ML estimates (not calculations).

Compound	Theory	Remark	Result
tetragonal ZnGeP₂(100)/grossite CaAl₄O₇(110) interface	ML-r²SCAN+rVV10 with HSE06 band edges	-	conduction band step from CaAl₄O₇ to ZnGeP₂ -1.10 eV
Pa-3 PtAs2(100) on Pca21 HfO2(210)	ML-r²SCAN+rVV10 with HSE06 band edges	-	conduction band step from HfO₂ to PtAs₂ -2.24 eV
orthorhombic BaB₂Se₆(001)/rhombohedral RbTmS₂(101̄4) interface	ML-r²SCAN+rVV10 with HSE06 band edges	4f levels left out	conduction band step from RbTmS₂ to BaB₂Se₆ -0.95 eV
cubic PbTe(100)/rutile CoF₂(100) interface, fit 3	ML-r²SCAN+rVV10 with HSE06 band edges	-	conduction band step from CoF₂ to PbTe -1.99 eV
Fm-3m PbTe(111) on Fd-3m Ca2Ta2O7(100)	ML-r²SCAN+rVV10 with HSE06 band edges	-	conduction band step from Ca₂Ta₂O₇ to PbTe -1.48 eV
monoclinic AlNbO₄(201̄)/hexagonal MoTe₂(0001) interface, fit 2	ML-r²SCAN+rVV10 with HSE06 band edges	-	conduction band step from MoTe₂ to AlNbO₄ 1.02 eV
rhombohedral CuGaO₂(112̄0)/double perovskite Ca₃WO₆(001) interface	ML-r²SCAN+rVV10 with HSE06 band edges	-	conduction band step from Ca₃WO₆ to CuGaO₂ 0.12 eV
cubic La₂O₃(110)/orthorhombic P(010) interface	ML-r²SCAN+rVV10 with HSE06 band edges	-	conduction band step from P to La₂O₃ 3.11 eV
R-3m NaLuS2(10-11) on I-42d CuAlSe2(110), fit 2	ML-r²SCAN+rVV10 with HSE06 band edges	-	conduction band step from CuAlSe₂ to NaLuS₂ -0.07 eV
R-3m RbHoS2(0001) on F-43m CdTe(110)	ML-r²SCAN+rVV10 with HSE06 band edges	4f levels left out	conduction band step from CdTe to RbHoS₂ 3.11 eV
hexagonal CaP(101̄0)/tetragonal AlInAs₂(112) [zincblende (110)] interface	ML-r²SCAN+rVV10 with HSE06 band edges	-	conduction band step from AlInAs₂ to CaP -0.13 eV
trigonal Hf₂N₂S(0001)/palmierite-type Ba₃P₂O₈(0001) interface	ML-r²SCAN+rVV10 with HSE06 band edges	-	conduction band step from Ba₃P₂O₈ to Hf₂N₂S -3.97 eV
P3121 GaPO4(0001) on P3221 SiO2(01-11), fit 3	ML-r²SCAN+rVV10 with HSE06 band edges	-	conduction band step from SiO₂ to GaPO₄ -1.27 eV
R-3m Ca2PI(10-14) on I-42d CuGaS2(110)	ML-r²SCAN+rVV10 with HSE06 band edges	-	conduction band step from CuGaS₂ to Ca₂PI 0.27 eV
orthorhombic SrHfO₃(010)/cubic GaP(111)B interface	ML-r²SCAN+rVV10 with HSE06 band edges	-	conduction band step from GaP to SrHfO₃ 1.47 eV
chalcopyrite AgGaTe₂(110)/monoclinic As₂Se₃(010) interface	ML-r²SCAN+rVV10 with HSE06 band edges	-	conduction band step from As₂Se₃ to AgGaTe₂ -0.25 eV
cubic RbBr(110)/hexagonal WSe₂(0001) interface	ML-r²SCAN+rVV10 with HSE06 band edges	-	conduction band step from WSe₂ to RbBr 2.44 eV
P-1 Te3SeO8(001) on F-43m InP(110)	ML-r²SCAN+rVV10 with HSE06 band edges	-	conduction band step from InP to Te₃SeO₈ 0.67 eV
chalcopyrite-type CuPN₂(101)/tetragonal CuInS₂(110) interface	ML-r²SCAN+rVV10 with HSE06 band edges	-	conduction band step from CuInS₂ to CuPN₂ 1.61 eV
rhombohedral CuGaO₂(011̄2)/rhombohedral GeTe(112̄0) interface	ML-r²SCAN+rVV10 with HSE06 band edges	-	conduction band step from GeTe to CuGaO₂ 0.54 eV
cubic Si(110)/hexagonal MoS₂(0001) interface	ML-r²SCAN+rVV10 with HSE06 band edges	-	conduction band step from MoS₂ to Si -0.20 eV
rhombohedral BiFeO₃(112̄0)/tetragonal Bi₂O₂Se(103) interface	ML-r²SCAN+rVV10 with HSE06 band edges	-	conduction band step from Bi₂O₂Se to BiFeO₃ 1.28 eV
tetragonal ZnSiAs₂(110)/cubic SiC₂N₄(100) interface	ML-r²SCAN+rVV10 with HSE06 band edges	-	conduction band step from SiC₂N₄ to ZnSiAs₂ -1.88 eV
orthorhombic ScAlO₃(001)/cubic ErNiSb(110) interface	ML-r²SCAN+rVV10 with HSE06 band edges	4f levels left out	conduction band step from ErNiSb to ScAlO₃ 2.37 eV
rhombohedral RbLuO₂(101̄1)/TiO₂(101) [I4₁/amd] interface, fit 2	ML-r²SCAN+rVV10 with HSE06 band edges	-	conduction band step from TiO₂ to RbLuO₂ 2.38 eV
orthorhombic GeSe(100)/orthorhombic Zn₂SnO₄(001) [spinel (100)] interface	ML-r²SCAN+rVV10 with HSE06 band edges	-	conduction band step from Zn₂SnO₄ to GeSe 0.85 eV
tetragonal SrHCl(001)/cubic InAs(110) interface	ML-r²SCAN+rVV10 with HSE06 band edges	-	conduction band step from InAs to SrHCl 2.80 eV
monoclinic SrBi₂O₄(100)/trigonal GeO₂(101̄0) interface	ML-r²SCAN+rVV10 with HSE06 band edges	-	conduction band step from GeO₂ to SrBi₂O₄ -0.04 eV
tetragonal TlInSe₂(100)/trigonal BaMg₂Bi₂(0001) interface	ML-r²SCAN+rVV10 with HSE06 band edges	-	conduction band step from BaMg₂Bi₂ to TlInSe₂ -1.06 eV
cubic CuCl(110)/rhombohedral Bi₂Se₃(0001) interface	ML-r²SCAN+rVV10 with HSE06 band edges	-	conduction band step from Bi₂Se₃ to CuCl 2.41 eV
cubic GaSb(100)/cubic Th₃P₄(100) interface	ML-r²SCAN+rVV10 with HSE06 band edges	-	conduction band step from Th₃P₄ to GaSb 0.78 eV
I4/mmm Ba2ZrO4(001) on I-4 ZnIn2Se4(001)	ML-r²SCAN+rVV10 with HSE06 band edges	-	conduction band step from ZnIn₂Se₄ to Ba₂ZrO₄ 1.50 eV